Approximate values from a learned model for real and hypothetical materials (not calculations).

[ML-r²SCAN+rVV10] Yb2Si3Ge9H32O22 (#13): DOS effective mass m*_DOS (holes) = 13.2 m_0